Estimates, from a fitted model

Columns: ML-estimated lattice constant a [ångströms]; ML-estimated Debye temperature Θ_D [K]; ML-estimated coefficient of linear thermal expansion [10⁻⁶/K]
Ni2NdSbO6 (space group R3, no. 146): 5.364 473 10
RbCaBi (space group P-62m, no. 189): 7.26 165 21
V2GeC0.38N0.62 (space group P63/mmc): 3.134 489 10
CoHfN2 (space group P63/mmc): 3.092 457 9
Sc(MnIn)6 (space group P6/mmm, no. 191): 6.87 304 17
NdP2Os10 (space group I4/mmm): 7.54 311 6.8
MgBePF (space group P4/nmm, no. 129): 3.768 604 13
LaRu4Si4 (space group P4_2/n, no. 86): 8.25 418 9